{"compound": "BeK2O2", "space_group": "P2_1/c", "system": "(011) slab", "method": "ML-DFT-r2SCAN", "E_vac − E_VBM [eV]": 2.8}
{"compound": "MgCuF6", "space_group": "P-1", "system": "(011) slab", "method": "ML-r2SCAN+rVV10", "E_vac − E_VBM [eV]": 9.3}
{"compound": "MnCaO2Br", "space_group": "C2/m", "method": "ML-DFT-HSE06", "estimated VBM–CBM gap [eV]": 2.9}
{"compound": "Pt (111) on a CaF2 (111) (fluorite structure) substrate", "method": "ML-r2SCAN+rVV10 with HSE06 band edges", "electron Schottky barrier [eV]": 5.0}
{"compound": "amorphous Y55Al25Si20 oxide", "method": "an ML model of a learned potential", "density (d) [g/cm3]": 4.2}
{"compound": "Rh2Se3", "space_group": "R-3c", "method": "ML-r2SCAN+rVV10", "K_0 [GPa]": 132}
{"compound": "amorphous 50.4Al2O3·24.1ZrO2·13.5SrO·12TiO2", "method": "ML-r2SCAN with HSE06's shift", "remark": "a learned potential made the glass; this method failed a lab check", "estimated optical band gap (Tauc) [eV]": 4.6}
{"compound": "Mn3LaSi", "space_group": "I4mm", "system": "(112) slab", "method": "ML-DFT-PBEsol", "specific surface energy [J m-2]": 1.7}
{"compound": "C16H18OSe", "space_group": "P-1", "method": "ML-r2SCAN+rVV10", "estimated VBM–CBM gap [eV]": 3.1}
{"compound": "MoSnCoVCa2O10", "space_group": "P1", "method": "ML-r2SCAN+U", "hole effective mass [m₀]": 9}
{"compound": "Ga4Ir5Mg", "space_group": "P4/mmm", "method": "ML-DFT-r2SCAN", "free-carrier plasma frequency [eV]": 4.9}
{"compound": "monolayer ZrSe2 on Ag(100)", "method": "ML-r2SCAN+rVV10", "W_ad (unrelaxed) [J m-2]": 0.9}
{"compound": "Li2Si2O5", "space_group": "Imm2", "system": "(100) slab", "method": "ML-DFT-r2SCAN", "E_vac − E_VBM [eV]": 6.5}
{"compound": "Al5Ni3", "space_group": "I4/mmm", "system": "paired Al-on-Ni and Ni-on-Al antisites, charge: 0", "method": "ML-DFT-r2SCAN", "formation energy of a close antisite pair [eV]": 1.5}
{"compound": "Pbcm PbO(100) on R3c BiAlO3(11-20)", "method": "ML-r2SCAN+rVV10 with HSE06 band edges", "band offset VBM(PbO) − VBM(BiAlO3) [eV]": 1.5}
{"compound": "TlBO3", "space_group": "R-3c", "method": "ML-DFT-r2SCAN", "average linear thermal expansion coefficient at 300 K [×10⁻⁶ K⁻¹]": 6}
{"compound": "tetragonal Ba2ZrS4 (001) on a rhombohedral KLuS2 (10-14) substrate", "method": "ML-r2SCAN+rVV10", "remark": "this method failed a lab check", "work per unit area to separate the interface into two free surfaces [J m-2]": 0.6}
{"compound": "orthorhombic CaNb2O6 (100) covered by cubic MgSe (100)", "method": "ML-r2SCAN+rVV10 with HSE06 band edges", "band offset VBM(MgSe) − VBM(CaNb2O6) [eV]": 2.0}
{"compound": "ZnSr2SbAs", "space_group": "Cmc2_1", "method": "ML-DFT-HSE06", "ε_inf": 9}
{"compound": "C6H12Cl2GeTe2", "space_group": "Cmc21", "method": "ML-r2SCAN+rVV10", "estimated VBM–CBM gap [eV]": 2.1}
{"compound": "Fe3Sc", "space_group": "R-3m", "method": "ML-DFT-r2SCAN", "shear modulus [GPa]": 71}
{"compound": "PtScS3", "space_group": "R-3c", "method": "ML-DFT-r2SCAN", "heat of formation [eV atom⁻¹]": -1.1}
{"compound": "cubic LiBr (100) on a cubic CeO2 (111) substrate", "method": "ML-r2SCAN+rVV10", "remark": "this method failed a lab check", "work per unit area to separate the interface into two free surfaces [J m-2]": 0.7}
{"compound": "tetragonal ZrGeO4 (112) on a hexagonal MoTe2 (0001) substrate", "method": "ML-r2SCAN+rVV10", "remark": "this method failed a lab check", "work per unit area to separate the interface into two free surfaces [J m-2]": 0.4}